Estimates, from a fitted model

The room-temperature ML-estimated bulk modulus of Nd2Ga2C comes to 76 GPa.
Update: Cs4Rh2PbBr12 ML-estimated incompressibility is 12.1 GPa.